According to ML-r2SCAN, Ag2CaO4 (space group C2/c) has a formation energy of -1.05 eV per atom. According to ML-HSE06 + spin-orbit coupling, the Hg0.6875Mg0.3125S–Hg0.5625Zn0.25Mg0.1875S heterointerface, strained to InP (110) (remark: this method failed a lab check) has an electron barrier from the first layer into the second of 0.06 eV. At the ML-r2SCAN level, SnHfCo2O6 (space group Pba2) shows a shear modulus of 72 GPa. According to ML-r2SCAN, BiNa7I3Br7O30 (space group P2/c) (remark: without LO-TO splitting) has a highest zone-center phonon of 900 cm⁻¹. According to an ML model of a learned potential, amorphous S92Al8 oxide has a density of 2.87 g/cm³. At the ML-r2SCAN+rVV10 level, R-3 MgTiO3(0001) on P63/mmc LiNbO2(0001) (remark: this method failed a lab check) shows a work of separation of 2.33 J/m². At the ML-HSE06 level, a (3 1 0) slab of C-type Er2Si2O7 (from the bulk band edges) (remark: 4f levels left out) shows an ionization energy of 8.14 eV. At the ML-r2SCAN level, amorphous Si35Al34La31 oxide (remark: a learned potential made the glass) shows a formation energy of -3.27 eV/atom. At the ML-r2SCAN+rVV10 level, PUI6 (space group P-6) shows an electron effective mass of 8.1 electron masses. At the ML-r2SCAN+rVV10 with HSE06 band edges level, monoclinic HfO2(10-1) contacted by YRh2(111) (remark: this method failed a lab check) shows an electron barrier of 1.53 eV. At the ML model of a dielectric-dependent hybrid + spin-orbit coupling level, BiScO3/KNbO3 on BaTiO3(001) (remark: this method failed a lab check) shows an electron barrier from the first layer into the second of -1.28 eV. According to ML-r2SCAN on a learned potential's paths, Ca interstitial migration in SnCa2 (space group Fm-3m) (ion charge: 2, path: the easiest) has a migration barrier of 0.61 eV. At the ML-r2SCAN level, amorphous Si82Mg18 oxide (remark: a learned potential made the glass) shows a predicted gap with tail states of 4.59 eV. According to ML-HSE06 + spin-orbit coupling, the Al0.6875Ga0.3125P0.8125Sb0.1875–Al0.75Ga0.25As0.6875Sb0.3125 heterointerface, strained to AlAs (110) (remark: this method failed a lab check) has an electron barrier from the first layer into the second of 0.05 eV. According to ML-r2SCAN with hybrid band edges, a-Si0.6Mg0.4O1.6 deposited on GaP (remark: a learned potential made the glass; this method failed a lab check) has an electron barrier of 2.57 eV. According to ML-r2SCAN on a learned potential's paths, O migration by the vacancy mechanism in Cs2DyCu3O7 (space group Pmmm) (path: the easiest) has a migration barrier of 1.00 eV.